Machine-learning estimates, not calculations

ML-predicted HSE06 gives an extra Co atom between lattice sites directly beside the Sn-on-Hf substitution in monoclinic HfO2 [P21/c] a neutral binding energy of 0.31 eV. ML-estimated HSE06 predicts that the As_Si-Mg_Si complex in 4H-SiC has a binding energy of the complex formed via As_Si(+1) + Mg_Si(-1) → As_Si–Mg_Si(0) of 0.55 eV.